These calculated values have been blurred a little, so none is exact.

In approximate r²SCAN, the lowest energy found at a separation of 4.89 Å relative to the nearest-neighbor pair (charge state 0) associated with a nearest-neighbor F<sub>O</sub>–Y<sub>Hf</sub> pair in zircon-type HfSiO<sub>4</sub> is 0.2 eV.
In this work, the E<sub>seg</sub> per defect for a Σ3(111) grain boundary in Mo with S at interstitial site 1 at the approximate r2SCAN (VASP, on a learned potential's structure, cutoff ev: 450, mesh ang: 32, semicore: True) level is about -2.7 eV.
Going by approximate HSE06, the binding energy E<sub>b</sub> (positive if bound) for Fermi energy at the valence band edge for a nearest-neighbor Zn<sub>Al</sub>–Cu<sub>i</sub> pair in corundum (Al<sub>2</sub>O<sub>3</sub>) (remark: Zn_Al–Cu_i(+2) can rearrange into a lower defect; Zn_Al–Cu_i can rearrange into a lower defect) should be about -0.28 eV.
If you need the metastable trap level E<sub>t</sub> − E<sub>v</sub> (4+/3+) for N on O's site in HfSiO4 (I41/amd), approximate r²SCAN gives 0.00 eV.
Note that the approximate r²SCAN highest saddle-point energy for solute jumps for Mn migration by the vacancy mechanism in W (Im-3m, bcc, on W's site, paired with a vacancy of W) is about 0.59 eV.
Next is Ge in place of Ga at the interface of InAs on GaSb(001) (1.33×10¹⁴ per cm²), where approximate HSE06 puts the impurity segregation energy (interface minus bulk GaSb) at 0.0 eV.
Going by approximate r2SCAN+rVV10 with HSE06 band edges, the p-type barrier height for Fm-3m LaSb(100) on C2/c YNbO4(010) (remark: this method failed a lab check: a barrier's change between two metals on one substrate) should be 4.36 eV.
In this work, the energy change on moving the impurity from the main interface site to a substitutional site in the second atomic layer of Si for sulfur substituted for germanium or silicon at the interface of Si<sub>0.5</sub>Ge<sub>0.5</sub> grown on Si(111) (1.95×10¹⁴ per cm²) (remark: the alloy is an ordered stand-in) at the approximate HSE06 level is 0.04 eV.
The table lists the approximate r²SCAN ΔE<sub>v</sub> (Ge relative to Si) for the Ge/Si(110) heterojunction as about 0.77 eV.
Approximate HSE06 migration energy barrier along the [0 0 1] direction for vacancy-assisted diffusion of substitutional La on Zr sites in monoclinic ZrO<sub>2</sub> (5- charge state): 2.8 eV.
The approximate r²SCAN data give the binding energy E<sub>b</sub> (positive if bound) for H<sub>i</sub> (q = -1) + H<sub>i</sub> (q = -1) → (H<sub>i</sub>–H<sub>i</sub>) (q = -2) for interstitial H next to interstitial H in wurtzite AlN (P63mc) as about -0.50 eV.
Note that the approximate r2SCAN with HSE06 band edges p-type barrier height for the GaN(10-10)/TaGe<sub>2</sub> interface (remark: this method failed its lab check) is 2.28 eV.
The predicted work of separation without relaxation for the RhTe<sub>2</sub>/ML ZrS<sub>3</sub> contact, using approximate r2SCAN+rVV10, is about 0.1 J/m².
The approximate r²SCAN data give the binding energy between a solute atom and a vacancy (positive if favourable) for vacancy-assisted diffusion of substitutional Cu on Al sites in fcc Al as 0.05 eV.
